Neither calculated nor measured, every value below is a machine-learned model's estimate of what the named method would find. Some random noise has been added.

Entry for the Sn-on-Si substitution located at the Si(110)/CaGe boundary (remark: an idealized interface): ML-predicted r2SCAN dopant segregation energy (best interface site relative to the semiconductor interior, negative if the interface is preferred) = -0.6 eV.
The ML-predicted r2SCAN prediction for the interface segregation energy (referenced to the dopant inside the semiconductor, negative if the best interface site attracts it) of Y (hcp) on Ge(111) with a substitutional Se atom at the interface (remark: an idealized interface) is about -4.31 eV.
Estimated segregation energy (minimum dopant energy over interface sites minus its energy within the semiconductor) for S substituting for Si at the plane of contact between amorphous Al0.5Ca0.5O0.91N0.23 and Si3Ge(001) (remark: an idealized interface; a learned potential made the glass) (ML-predicted r2SCAN): -1.3 eV.
The table lists the ML-predicted r2SCAN segregation energy (dopant energy at the best interface site minus that inside the semiconductor) for Al on a host lattice site placed at the Cu (fcc)-on-Ge(001) interface (remark: an idealized interface) as -0.91 eV.
